Learned estimates of DFT results for real and hypothetical materials (not simulated directly):

ML-HSE06+D3 run on AlOCl (aluminum oxide chloride) (space group P6̄2m) finished: predicted bandgap energy = 6.57 eV
ML-HSE06 run on Cr3GaCo2F16 (space group P1) finished: predicted bandgap energy = 4.21 eV
ML-HSE06 run on Cs₂K₂Se₃ (space group Ccce) finished: predicted bandgap energy = 2.17 eV
ML-HSE06 run on Cr₃In₄S₃O₂₄ (space group P1̄) finished: predicted bandgap energy = 3.74 eV
ML-DD-r2SCANH with spin-orbit coupling run on ordered GeAs₀.₆P₀.₄ (space group P3̄1m) finished: predicted bandgap energy = 1.00 eV
ML-HSE06 run on BaSb₂Te₄ (space group P6₃mc) finished: predicted bandgap energy = 0.79 eV
ML-HSE06 run on NaInBiI₅O (space group C2) finished: predicted bandgap energy = 2.58 eV
ML-HSE06 run on Ba₄AlSbO₈ (space group Cmmm) finished: predicted bandgap energy = 4.39 eV
ML-DD-RSH-CAM run on Li₂La₂Y₂O₇ (space group I4₁cd) finished: predicted bandgap energy = 5.54 eV
ML-HSE06+D3 run on Hg₂TlGa₂AlS₈ (space group P4̄) finished: predicted bandgap energy = 2.17 eV
ML-HSE06 run on Sc2Ge2O7 (space group C2/m) finished: predicted bandgap energy = 6.27 eV
ML-HSE06 run on Pb₃BiNiNb₃O₁₃ (space group Pc) finished: predicted bandgap energy = 2.78 eV
ML-HSE06 run on RbCuCoO₂ (space group P2/c) finished: predicted bandgap energy = 2.81 eV
ML-HSE06 run on Rb₉Sr₇SnSb₃O₂₀ (space group P2/m) finished: predicted bandgap energy = 2.81 eV
ML-HSEsol run on RaSr₂Ga₆O₁₂ (space group Cmc2₁) finished: predicted bandgap energy = 4.70 eV
ML-HSE06 run on La₂GeS (space group I4₁/amd) finished: predicted bandgap energy = 0.00 eV
ML-HSE06 run on Sr₃ZrRuO₇ (space group Cmmm) finished: predicted bandgap energy = 1.08 eV
ML-GW (G0W0 from r2SCAN) run on RaY2ZnO5 (space group Immm) finished: predicted bandgap energy = 4.80 eV
ML-HSE06 run on PbPuSiO6·F2O (space group P21/c) finished: predicted bandgap energy = 2.62 eV
ML-HSE06 run on K₂RhAgH₆ (space group R3m) finished: predicted bandgap energy = 3.33 eV
ML-HSE06 run on Ti₆CCu₄ (space group P2₁/c) finished: predicted bandgap energy = 0.00 eV
ML-HSE06 run on HfTiCo₂Sb₂ (space group Pmm2) finished: predicted bandgap energy = 1.41 eV
ML-HSE06 run on YBiCo₂Se₅ (space group Pm) finished: predicted bandgap energy = 1.27 eV
ML-HSE06 run on NaTlPaCl₆ (space group P3̄1c) finished: predicted bandgap energy = 3.44 eV